Estimated by a model fitted to DFT

compound  functional  remark  result
ScNiSb(110) [F-43m] covered by Sr2GeSe4(010) [Ama2]  ML-r2SCAN+rVV10  -  interface separation energy 1.58 J m-2
I4/mmm HfH2(101) on Pm-3m NdZn(110)  ML-r2SCAN+rVV10  -  interface separation energy 1.92 J m-2
LaMg(100) [Pm-3m] covered by NbSb2(20-1) [C2/m]  ML-r2SCAN+rVV10  -  interface separation energy 2.21 J m-2
VTc(100) [Pm-3m] covered by ThTe(110) [Pm-3m]  ML-r2SCAN+rVV10  -  interface separation energy 3.33 J m-2
PdGe(011) [Pnma] covered by Ta2AlC(0001) [P63/mmc]  ML-r2SCAN+rVV10  -  interface separation energy 3.59 J m-2
Zn(0001)/B-terminated aluminium diboride-structured NbB2(0001) interface  ML-r2SCAN+rVV10  this method has passed no lab check, and failed one on pairs that react  work of interfacial separation per unit area 1.76 J m-2
YIr2(100) [Fd-3m] covered by ZrSi2(010) [Cmcm]  ML-r2SCAN+rVV10  -  interface separation energy 5 J m-2
Fm-3m Ir2P(100) on Fd-3m ScNi2(100)  ML-r2SCAN+rVV10  -  interface separation energy 4.69 J m-2
Ta(110) [Im-3m] covered by Be(10-11) [P63/mmc]  ML-r2SCAN+rVV10  -  interface separation energy 4.27 J m-2
Fm-3m Li2Te(111) on P-3m1 SrZn2P2(0001)  ML-r2SCAN+rVV10  -  interface separation energy 0.55 J m-2
Cmcm Hf3AlN(001) on Fm-3m Rh(111)  ML-r2SCAN+rVV10  -  interface separation energy 5.08 J m-2
BaPdS2(110) [Cmcm] covered by SnS2(0001) [P-3m1]  ML-r2SCAN+rVV10  -  interface separation energy 0.43 J m-2
Pd(111)/orthorhombic perovskite-structured LaInO3(010) interface  ML-r2SCAN+rVV10  this method failed a lab check: a work of adhesion's change between two substrates  work of interfacial separation per unit area 1.96 J m-2
BN(110) [F-43m] covered by Hf2Si(101) [I4/mcm]  ML-r2SCAN+rVV10  this method failed a lab check: work of separation  interface separation energy 1.92 J m-2
Cu3NbSe4(110) [P-43m] covered by Hf5Si3(10-10) [P63/mcm]  ML-r2SCAN+rVV10  this method failed a lab check: work of separation  interface separation energy 2.32 J m-2
AgMg(110)/W5Si3-structured Mo5Si3(101) interface  ML-r2SCAN+rVV10  this method has passed no lab check, and failed one on pairs that react  work of interfacial separation per unit area 2.43 J m-2
Mo2C(010) [Pbcn] covered by Ta2Si(101) [I4/mcm]  ML-r2SCAN+rVV10  -  interface separation energy 4.87 J m-2
Cmcm ZrSi2(010) on P43212 ZnP2(001)  ML-r2SCAN+rVV10  this method failed a lab check: work of separation  interface separation energy 1.97 J m-2
Hf2Ge(211) [I4/mcm] covered by TaSb2(20-1) [C2/m]  ML-r2SCAN+rVV10  -  interface separation energy 2.21 J m-2
LaScO3(100) [Pnma] covered by PbTiO3(100) [P4mm]  ML-r2SCAN+rVV10  -  interface separation energy 1.84 J m-2
ZnSb(010) [Pbca] covered by Cu(110) [Fm-3m]  ML-r2SCAN+rVV10  this method failed a lab check: work of separation  interface separation energy 1.94 J m-2
YB6(111) [Pm-3m] covered by LiPb(10-11) [R-3m]  ML-r2SCAN+rVV10  -  interface separation energy 1.08 J m-2
InP(110) [F-43m] covered by B6As(10-11) [R-3m]  ML-r2SCAN+rVV10  -  interface separation energy 2.16 J m-2
AgScO2(01-12) [R-3m] covered by Mg(10-10) [P63/mmc]  ML-r2SCAN+rVV10  this method failed a lab check: work of separation  interface separation energy 1.35 J m-2